crystal  space group  case  theory  remark  result
Pnma LaGaO3(100) on Cmc21 Y3GaO6(110)  -  -  ML-r2SCAN+rVV10  this method failed a lab check  work of separation 1.79 J/m²
TaVO5  Cc  -  ML-r2SCAN+rVV10  -  ΔE_f -2.82 eV/atom
Ba4SmO4  I4/m  -  ML-DFT-r2SCAN  -  ΔE_f -2.51 eV/atom
Ba3Be3Sn3PdC2O7  P-1  -  ML-DFT-r2SCAN  -  optical permittivity ε_opt 5.87
Ag5SiO4  Pnnm  -  ML-DFT-HSE06  -  predicted bandgap 1.48 eV
amorphous Al54Si30N16 oxynitride with 14% N  -  -  ML-r2SCAN with HSE06's shift  a learned potential made the glass; this method failed a lab check  predicted Tauc gap energy E_T 5.28 eV
Cs2Cd5Ge2Se4S6  P2_1  -  ML-r2SCAN+rVV10  -  ΔE_f -0.81 eV/atom
Sr2ZrTiO6  P4mm  strontium-site vacancy (V_Sr), optimal growth conditions for forming the defect  ML-r2SCAN with HSE06 band edges  further charges may be stable  defect formation energy at mid-gap 0.93 eV
a-Sn0.55In0.25Si0.2Ox  -  -  ML-DFT-r2SCAN  a learned potential made the glass  static dielectric constant ε_0 12.7
NdSe(100)/Cu(111) stack  -  -  ML-r2SCAN+rVV10  this method failed a lab check  work of separation 1.74 J/m²
LaGa2Ni3Ag2Au2  I-4m2  (100) surface  ML-DFT-r2SCAN  -  meta-GGA (r2SCAN) adsorption energy for *H -0.52 eV
Zn0.125Cd0.875S0.875Te0.125/InP on InP(001)  -  -  ML-HSE06 + spin-orbit coupling  this method failed a lab check  ΔE_c (InP relative to Zn0.125Cd0.875S0.875Te0.125) 0.13 eV
interface of Ge0.25Si0.75 with Si (substrate: Ge(110))  -  -  ML-HSE06 + spin-orbit coupling  this method failed a lab check  ΔE_c (Si relative to Si0.75Ge0.25) -0.14 eV
TaSiIrPt  Pmmm  -  ML-DFT-r2SCAN  -  G-modulus 116 GPa
a-Ge–As–Se (38 at.% Ge, 33 at.% As and 29 at.% Se)  -  -  ML-DFT-r2SCAN  a learned potential made the glass  static dielectric constant ε_0 18.2
Li2AcLaTa2N6  P-1  -  ML-DFT-r2SCAN  -  predicted bandgap 1.72 eV